Surrogate-model predictions for real and hypothetical materials:

Sc-Mn-Al compound Sc2Mn3Al (C2, no. 5), (101) face by ML-DFT (r2SCAN) → E_vac − EF 3.6 eV
Sc-Hf compound Sc7Hf2 (P-31m, no. 162), (0001) face by ML-DFT (LDA) → E_vac − EF 3.8 eV
Ba3SiN (P63/mmc), (21-30) surface by ML-r2SCAN+rVV10 → E_vac − EF 2.3 eV
NbPt6Zn (P4/mmm), (110) surface by ML-DFT (r2SCAN) → E_vac − EF 4.8 eV
Sc2TaSn2 (P-1), (12-1) surface by ML-DFT (r2SCAN) → E_vac − EF 4.1 eV
Zr2TlH3 (P-3m1), (01-11) surface by ML-DFT (r2SCAN) → E_vac − EF 3.9 eV
Sr-Ni-Au compound Sr6NiAu2 (R-3, no. 148), (0001) face by ML-DFT (r2SCAN) → E_vac − EF 2.6 eV
cobalt nickel silicide Co3NiSi4 (Pm, no. 6), (001) face by ML-DFT (r2SCAN) → E_vac − EF 4.5 eV
Mg-Al compound Mg4Al11 (P-1, no. 2), (001) face by ML-DFT (r2SCAN) → E_vac − EF 4.0 eV
YPt2 (P4/nmm), (001) surface by ML-DFT (r2SCAN) → E_vac − EF 4.4 eV
Y2BeSi3 (P63/mmc), (10-11) surface by ML-DFT (r2SCAN) → E_vac − EF 3.6 eV
titanium barium oxide Ti6BaO2 (P-31m, no. 162), (10-10) face by ML-DFT-PBEsol → E_vac − EF 2.7 eV